Output of a DFT surrogate for real and hypothetical materials (not simulated directly)

When tetragonal WSi$_2$ (001) on a rhombohedral Sb$_2$TeSe$_2$ (0001) substrate is calculated with ML-r2SCAN+rVV10 with HSE06 band edges (remark: this method failed a lab check), the Φ$_{Bn}$ is -0.2 eV.
We ran ML-r2SCAN+rVV10 with HSE06 band edges on hexagonal TaB$_2$ (0001) on a rhombohedral Sr$_2$NBr (10$\bar{1}$1) substrate, coincidence cell 2 (remark: this method failed a lab check) and found that its Φ$_{Bn}$ is 2.2 eV.
When P213 CoSi(100) on Pnma YAlO3(110), fit 3 is calculated with ML-r2SCAN+rVV10 with HSE06 band edges (remark: this method failed a lab check), the Φ$_{Bn}$ is 3.1 eV.
We ran ML-r2SCAN+rVV10 with HSE06 band edges on cubic AuZn (100) on an orthorhombic Ca$_2$SiO$_4$ (100) substrate (remark: this method failed a lab check) and found that its Φ$_{Bn}$ is 1.9 eV.